In place of calculations or measurements, all entries below give a machine-learned model's estimate of what the named method would yield. Some random noise has been added.

The table lists the estimated HSE06 binding energy (cost of moving the two defects far apart, all species neutral) for a single Cu interstitial with one Cl atom in an interstitial position as its nearest neighbour in GaAs as about 0.8 eV.
In the case of the Sb(0001)/C-ended ζ-Fe2N-type W2C(110) boundary decorated with O at a coverage of 1/2 ML (remark: this method has passed no lab check, and failed one on pairs that react), the interfacial work of separation from estimated r2SCAN+rVV10 is 1.1 J/m².
In the estimated r2SCAN+rVV10 description of the NiAl(110)/α-MoB-type MoB(110) junction incorporating Cl at an areal density of 8.1 nm^-2 (remark: this method has passed no lab check, and failed one on pairs that react), the relaxed separation energy per unit area is 0.69 J/m².
Property: defect-pair binding energy; system: As substituting for Ge with a single P atom replacing Ge as its nearest neighbour in SiGe (remark: all defects neutral); estimated HSE06 value: about 0.44 eV.
This section concerns one Co atom in an interstitial position at the interface that Ge(001) forms with Ca (fcc) (remark: an idealized interface), whose interfacial segregation energy in estimated r2SCAN is -1.7 eV.
The value we adopt for the estimated HSE06 pair dissociation energy (energy needed to split the neutral pair into isolated neutral defects) of the Na interstitial immediately neighbouring the Sr-on-Si substitution in Si (Fd-3m) is about 2.16 eV.
Modelling the Au_Si substitutional defect as a nearest neighbour of the Na_Si substitutional defect in SiGe (F-43m) with estimated HSE06, one finds that the association energy (energy released on pairing, with all species neutral) is 0.54 eV.
The estimated HSE06 prediction for the binding energy (energy released when two neutral defects form a neutral pair) of an interstitial Zn atom as a nearest neighbour of a single O interstitial in ZrSiO4 is 3.3 eV.
Estimated r2SCAN+rVV10 predicts the relaxed work of separation for the Pt3Sn(111)/S-ended Ti2SC(0001) (211 MAX structure) boundary decorated with 6.1 atoms of N per square nanometre (remark: this method has passed no lab check, and failed one on pairs that react) to be about 0.8 J/m².
Using estimated r2SCAN+rVV10, we find that the work of separation for Ti(0001) in contact with rock salt-type HfC(001) across an interface containing a sheet density of 2.8e14 H atoms per cm² (remark: this method has passed no lab check, and failed one on pairs that react) is 3.4 J/m².
For the binding energy (drop in energy from two distant neutral defects to one neutral pair) of the Cr adatom and La occupying one Mo site on neighbouring sites in monolayer MoSe2, estimated HSE06 yields 1.2 eV.
The estimated HSE06 functional places the binding energy for the nearest-neighbour pair of Mo on the Ga sublattice and the Cu_Ga substitutional defect in GaSb (F-43m) (remark: all defects neutral) at 0.1 eV.
For the relaxed separation work (lower of the values for leaving the impurity on the film or on the substrate) of an overlayer of Sr(001) on CrB-type YSi(010) with Si at a dose of 1.3e15 cm^-2 at the buried interface (remark: this method has passed no lab check, and failed one on pairs that react), estimated r2SCAN+rVV10 yields 1.59 J/m².
